Surrogate-model predictions

{"compound": "P-6m2 WC(10-10) on P21/c NdS2(100)", "method": "ML-predicted r2SCAN+rVV10", "remark": "this method failed a lab check: work of separation", "work of interfacial separation [J m-2]": 1.62}